{"compound": "Ti2CPt", "space_group": "R-3m", "system": "(10-14) surface", "method": "ML-r2SCAN+rVV10", "vacuum work function [eV]": 4.0}